1. PbSn$_{26}$C$_{27}$(100) surface [F$\bar{4}$3m, #216]: ML-DFT (r2SCAN) valence band maximum below the vacuum level 4.8 eV
2. NiMnAs$_{2}$O$_{6}$(021) surface [P2$_{1}$/c, #14]: ML-r²SCAN+U valence band maximum below the vacuum level 6.0 eV
3. Er2Al3N5 [Pmn21], (120) surface: ML-DFT (r2SCAN) (remark: 4f levels left out) valence band maximum below the vacuum level 3.9 eV
4. CaIn$_{2}$N$_{2}$(10$\bar{1}$0) surface [P6$_{3}$/mmc, #194]: ML-DFT (r2SCAN) valence band maximum below the vacuum level 3.4 eV
5. MgTa2S4 [P-1], (101) surface: ML-DFT (r2SCAN) valence band maximum below the vacuum level 4.5 eV
6. Rb$_{2}$Sn$_{3}$O$_{7}$(1$\bar{1}$0) surface [P$\bar{1}$, #2]: ML-DFT (r2SCAN) valence band maximum below the vacuum level 4.9 eV
7. AlMo$_{2}$N$_{5}$(001) surface [P4, #75]: ML-DFT (r2SCAN) valence band maximum below the vacuum level 5.9 eV
8. tin(II) fluoride (SnF$_{2}$) [Pbcn, #60], (100) surface plane: ML-DFT (r2SCAN) valence band maximum below the vacuum level 5.8 eV
9. LiMoO$_{2}$(331) surface [Fd$\bar{3}$m, #227]: ML-DFT (r2SCAN) valence band maximum below the vacuum level 3.2 eV
10. CaCoAlO$_{4}$(201) surface [Pnma, #62]: ML-DFT (r2SCAN) valence band maximum below the vacuum level 4.6 eV
11. Ra$_{3}$Sn$_{2}$O$_{7}$(010) surface [Fmm2, #42]: ML-DFT (r2SCAN) valence band maximum below the vacuum level 3.7 eV
12. CsAlF4 [P4/mbm], (201) surface: ML-r²SCAN+rVV10 valence band maximum below the vacuum level 8.0 eV
13. KMg$_{6}$As$_{3}$Pb$_{4}$W$_{2}$O$_{24}$(11$\bar{2}$0) surface [P6$_{3}$, #173]: ML-r²SCAN+rVV10 valence band maximum below the vacuum level 5.8 eV
14. Ba$_{4}$Al$_{6}$O$_{12}$Se(110) surface [I$\bar{4}$3m, #217]: ML-DFT (r2SCAN) valence band maximum below the vacuum level 3.7 eV
15. TiIn6Cu2Si2S12 [P21/c], (010) surface: ML-r²SCAN+rVV10 valence band maximum below the vacuum level 5.2 eV
16. K$_{3}$PaSe$_{4}$(010) surface [Cmmm, #65]: ML-r²SCAN+rVV10 valence band maximum below the vacuum level 4.0 eV
17. Ga$_{9}$Sb$_{5}$Se$_{6}$(010) surface [Pmm2, #25]: ML-r²SCAN+rVV10 valence band maximum below the vacuum level 5.4 eV
18. KTaTiMoSe$_{6}$(10$\bar{1}$0) surface [P$\bar{6}$, #174]: ML-r²SCAN+rVV10 valence band maximum below the vacuum level 4.3 eV
19. La2O2Te [I4/mmm], (103) surface: ML-DFT (r2SCAN) valence band maximum below the vacuum level 3.7 eV
20. La6MoO12 [R-3], (0001) surface: ML-DFT (r2SCAN) valence band maximum below the vacuum level 5.5 eV
21. Sr$_{2}$PaVS$_{6}$(100) surface [P2$_{1}$/c, #14]: ML-r²SCAN+rVV10 valence band maximum below the vacuum level 5.3 eV
22. TiWO$_{5}$(100) surface [I$\bar{4}$, #82]: ML-r²SCAN+U+rVV10 valence band maximum below the vacuum level 8.1 eV
23. strontium hafnate (SrHfO$_{3}$) [P2$_{1}$2$_{1}$2$_{1}$, #19], (010) surface plane: ML-DFT (r2SCAN) valence band maximum below the vacuum level 5.1 eV
24. Nd2Ti2O7 [P21], (11-2) surface: ML-DFT (r2SCAN) (remark: 4f levels left out) valence band maximum below the vacuum level 6.5 eV